Surrogate-model predictions

{"formula": "monoclinic HfO2", "case": "Be_Hf substitutional defect directly beside La on the Hf sublattice", "xc": "ML-estimated HSE06", "remark": "shallow levels aren't counted", "position of the 0/-1 level above the VBM [eV]": 1.05}
{"formula": "zincblende zinc sulfide", "sg": "F-43m, cubic", "case": "complex of vanadium at an interstitial site and W at the Zn position", "xc": "ML-estimated HSE", "remark": "shallow levels aren't counted", "transition level ε(3+/4+) measured from the VBM [eV]": 0.57}
{"formula": "β-Ga2O3", "case": "Fe substituting for Ga directly beside Ti substituting for Ga", "xc": "ML-HSE06", "remark": "shallow levels aren't counted", "+2/+1 level, VBM-referenced [eV]": 0.35}
{"formula": "monoclinic ZrO2", "case": "Si on O's site next to Y on Zr's site", "xc": "surrogate HSE06", "remark": "shallow levels aren't counted", "-2/-3 charge-state transition energy above the VBM [eV]": 3.7}
{"formula": "InGaZnO4", "sg": "P2/m", "case": "complex of one Re atom in place of a host In atom and the B_Ga substitutional defect at nearest-neighbour separation, an ordered alloy", "xc": "ML-predicted HSE06", "remark": "shallow levels aren't counted", "(+4/+3) level measured from the valence band maximum [eV]": 1.19}
{"formula": "HfSiO4", "sg": "No. 141", "case": "substitutional Ta on the Hf site paired with vanadium at an interstitial site", "xc": "surrogate HSE", "remark": "shallow levels aren't counted", "(-1/-2) defect level above the top of the valence band [eV]": 6.05}
{"formula": "h-BN", "case": "nearest-neighbor pair of a Na interstitial and Ti substituting for B", "xc": "surrogate HSE06", "remark": "shallow levels aren't counted", "E(+2/+1) − E_VBM [eV]": 1.64}
{"formula": "silicon", "case": "S_Si-Ni_i pair", "xc": "ML-HSE06", "remark": "shallow levels aren't counted", "E(+1/0) − E_VBM [eV]": 0.68}
{"formula": "bixbyite In2O3", "sg": "Ia-3", "case": "first-neighbour pair formed by the C_i defect and Ga on the O sublattice", "xc": "ML-predicted HSE06", "remark": "shallow levels aren't counted", "location of ε(+8/+7) above the valence band edge [eV]": 0.16}
{"formula": "rhombohedral perovskite LaAlO3", "case": "empty O lattice site directly beside S at a site normally held by O", "xc": "ML-HSE06", "remark": "shallow levels aren't counted", "+4/+2 thermodynamic level (from VBM) [eV]": 1.36}
{"formula": "α-Al2O3", "case": "copper interstitial next to a manganese interstitial", "xc": "ML-estimated HSE06", "remark": "shallow levels aren't counted", "transition level for -1/-2 relative to the VBM [eV]": 7.72}
{"formula": "bulk 2H-WS2", "case": "titanium atom occupying a tungsten site beside hafnium replacing a tungsten atom", "xc": "ML-predicted HSE06", "remark": "shallow levels aren't counted", "location of ε(-1/-2) above the valence band edge [eV]": 0.55}
{"formula": "4H-SiC", "case": "nearest-neighbour configuration of the Li_i defect and a vacancy on the Si sublattice", "xc": "surrogate HSE06", "remark": "shallow levels aren't counted", "thermodynamic charge transition level (-1/-2) from the valence band [eV]": 2.04}
{"formula": "quartz-type GeO2", "case": "nearest-neighbor pair of a copper atom at an interstitial site and tellurium at an oxygen site", "xc": "ML-HSE06", "remark": "shallow levels aren't counted", "thermodynamic +4/+3 level above the valence band [eV]": 0.24}
{"formula": "wurtzite GaN", "case": "C on N's site next to Y on Ga's site", "xc": "estimated HSE06", "remark": "shallow levels aren't counted", "+3/0 level, VBM-referenced [eV]": 0.31}
{"formula": "orthorhombic Si2N2O", "case": "Ca_Si-Ni_i pair", "xc": "estimated HSE06", "remark": "shallow levels aren't counted", "+1/0 charge-state transition energy above the VBM [eV]": 1.02}